Calculated results with some random noise added

Task: estimate the approximate HSE06 result for Ga on the As site next to H in an interstitial position in GaAs.
Answer: association energy for Ga_As⁻¹ + H_i⁺¹ ⇌ (Ga_As-H_i)⁰ (isolated defects minus complex) 1.13 eV

Task: estimate the approximate HSE06 result for a C substitutional on P next to a Mg substitutional on In in InP (remark: the host may rearrange around C_P–Mg_In(+2)).
Answer: association energy for Fermi energy at the valence band edge (isolated defects minus complex) 0.16 eV

Q: What does approximate HSE06 give for a substitutional B atom next to a substitutional Mg atom in C (Fd-3m, cubic)?
A: The association energy for B_C⁻¹ + Mg_C⁺¹ ⇌ (B_C-Mg_C)⁰ (isolated defects minus complex) is 2.73 eV.

Q: What does approximate HSE06 give for a Cl substitutional on O next to a Zn substitutional on Cu in Cu2O (Pn-3m, cubic)?
A: The association energy for Cl_O⁺¹ + Zn_Cu⁰ ⇌ (Cl_O-Zn_Cu)⁺¹ (isolated defects minus complex) is 0.4 eV.